Predictions of a model fitted to DFT for known or invented materials.

Sr0.55Mg0.45O0.899N0.068 glass by ML-r2SCAN (remark: a learned potential made the glass) -> static dielectric constant 13.2